Machine-learning estimates:

rhombohedral Rb<sub>3</sub>TlAg<sub>2</sub>Ti<sub>3</sub>Se<sub>8</sub> (#166) / ML-r²SCAN / energy of formation -1.10 eV/atom
tetragonal ZnGaSnS<sub>4</sub> (#82), (100) facet, from the bulk band edges / ML-HSE06 / ionization energy 6.00 eV